Estimated by a model fitted to DFT

InGaZnO4 (space group P2/m), interstitial Fe atom and substitutional Nb on the Zn site on neighbouring sites, an ordered alloy by ML-estimated HSE06 => binding energy for all-neutral constituents 0.24 eV
α-Al2O3, S at a site normally held by O as a nearest neighbour of Cl occupying one O site by ML-HSE06 => fixed-charge binding energy for Cl_O(-1) + S_O(0) → Cl_O–S_O(-1) 0.64 eV
monoclinic HfO2, P on O's site next to Ta on Hf's site by ML-HSE06 => charge-neutral pair binding energy 2.96 eV
C (space group Fd-3m), nearest-neighbour configuration of Al on the C sublattice and one Li atom in place of a host C atom by surrogate HSE06 => binding energy (attraction positive) for Al_C(-1) + Li_C(-1) → Al_C–Li_C(-2) 2.9 eV
SiGe, ordered as zinc blende (the real alloy is random), complex of Al at a Ge site and a V_Si vacancy by surrogate HSE06 => binding energy of the neutral pair 1.14 eV
BN (space group F-43m), Cr atom at an interstitial site beside a Br atom occupying a N site by surrogate HSE06 => fixed-charge binding energy for Br_N(+1) + Cr_i(0) → Br_N–Cr_i(+1) 1.98 eV
bixbyite In2O3, B on In's site next to interstitial H by ML-predicted HSE06 => binding energy (attraction positive) for B_In(0) + H_i(+1) → B_In–H_i(+1) 0.89 eV
zinc-blende CdTe, carbon in place of one cadmium atom paired with indium at a cadmium site by ML-HSE06 => pair binding energy (C_Cd(+2) + In_Cd(+1) → C_Cd–In_Cd(+3)) -0.34 eV
monoclinic ZrO2, nearest-neighbour pair of N occupying one O site and a single C interstitial by ML-predicted HSE06 => pair binding energy at total charge 0 1.16 eV
3C-SiC, Ge substituting for Si directly beside one Sn atom in place of a host Si atom by ML-HSE06 => binding energy of the complex formed via Ge_Si(0) + Sn_Si(0) → Ge_Si–Sn_Si(0) -0.1 eV
hafnon, HfSiO4, interstitial F as a nearest neighbour of substitutional In on the Si site by surrogate HSE06 => binding energy for E_F pinned at mid-gap 0.08 eV
hexagonal La2O3 (space group P-3m1), Ba occupying one La site adjacent to Hf on the La sublattice by ML-HSE06 => binding energy at E_F = mid-gap 0.37 eV
diamond cubic Si (space group Fd-3m), Na_i defect paired with Bi on the Si sublattice at nearest-neighbour distance by ML-predicted HSE06 => fixed-charge binding energy for Bi_Si(0) + Na_i(+1) + e⁻ → Bi_Si–Na_i(0) 0.18 eV
rutile GeO2, Fe_Ge substitution next to a Cr interstitial by estimated HSE06 => complex binding energy with E_F at the valence band's top -0.35 eV
α-quartz SiO2, interstitial H next to interstitial Na by ML-HSE06 => binding energy (positive if they attract) (between neutral defects) 4.47 eV
beta-Si3N4 (space group P63/m), Mg on Si's site next to Sc on Si's site by ML-predicted HSE06 => binding energy (positive if they attract) (Mg_Si(0) + Sc_Si(+1) → Mg_Si–Sc_Si(+1)) 1.15 eV
zinc-blende GaP, vacancy left by a missing Ga atom immediately neighbouring the Fe interstitial by ML-HSE06 => binding energy for v_Ga(-2) + Fe_i(+1) → v_Ga–Fe_i(-1) 1.99 eV
anatase TiO2 (space group I41/amd), complex of Se in place of one O atom and a Sn atom occupying a Ti site by estimated HSE06 => binding energy (positive if they attract) (Fermi level at the host's own trapped hole's level) -0.2 eV
cubic Y2O3 (space group Ia-3), single As atom replacing Y next to the Si_Y substitutional defect by surrogate HSE06 => complex binding energy, As_Y(-4) + Si_Y(-1) → As_Y–Si_Y(-5) 0.59 eV
rock-salt MgO, Cl_i-Cl_i pair by ML-estimated HSE06 => binding energy for Cl_i(0) + Cl_i(0) → Cl_i–Cl_i(0) 0.86 eV
HfZrO4 (space group Pc), Li on Zr's site next to a vacancy of Hf, an ordered alloy by ML-predicted HSE06 => binding energy (positive if they attract) (Fermi level at the host's own trapped hole's level) 1.17 eV
zinc-blende BAs, substitutional Li on the B site and Al occupying one B site on neighbouring sites by ML-HSE06 => binding energy in the neutral charge state 0.22 eV
ceria (CeO2), Ni_i defect as a nearest neighbour of a single Na interstitial by ML-HSE06 => charge-conserving binding energy for Na_i(+1) + Ni_i(+1) → Na_i–Ni_i(+2) 0.09 eV
2H-WSe2, Sn on W's site next to Ti on W's site by estimated HSE06 => E_B (neutral) 0.07 eV
zincite (ZnO), Cl_O-Sb_Zn pair by ML-HSE06 => complex binding energy for total charge +4 -1.69 eV
rhombohedral perovskite LaAlO3, nearest-neighbour pair of the As-on-O substitution and one O atom in an interstitial position by surrogate HSE06 => pair binding energy at total charge 0 0.83 eV
wurtzite GaN, Ca on Ga's site next to interstitial K by surrogate HSE06 => fixed-charge binding energy (q = 0) 0.64 eV
β-Ga2O3, Re on the Ga sublattice adjacent to substitutional Ge on the Ga site by ML-HSE06 => energy lowering upon pairing, Ge_Ga(+1) + Re_Ga(+1) → Ge_Ga–Re_Ga(+2) -0.36 eV
bulk 2H-MoS2, Al_Mo-Re_Mo pair by estimated HSE06 => binding energy of the complex formed via Al_Mo(-2) + Re_Mo(+1) → Al_Mo–Re_Mo(-1) 0.85 eV
zinc-blende GaAs, silver at a gallium site paired with substitutional carbon on the arsenic sublattice by ML-estimated HSE06 => charge-conserving binding energy for Ag_Ga(0) + C_As(-1) → Ag_Ga–C_As(-1) -0.01 eV
cubic ZnTe, single Li atom replacing Zn with substitutional Ti on the Zn site as its nearest neighbour by ML-estimated HSE06 => pair binding energy (Li_Zn(-1) + Ti_Zn(+1) → Li_Zn–Ti_Zn(0)) 0.36 eV